Estimates, from a fitted model

Each compound, then its ML-estimated coefficient of thermal expansion [10⁻⁶/K]
Hf2CN (P63/mmc) 6.7
CaSi3Cl2O6 10.5
V2Sr4O9 12.4
Zn2.99Y0.01P2 13.2
Ta1.9Pd0.1H0.94 8.3
Cs1.02Rb0.98 61.7
Pb3O 20.9
Pt0.2Ir0.8 6.7